Crystal	Symmetry	Functional	Refractive index at 589 nm (across c)
Rb3Sr3Sb2As	P-62m, #189	ML-r2SCAN+rVV10 shifted to the HSE06 gap	3.3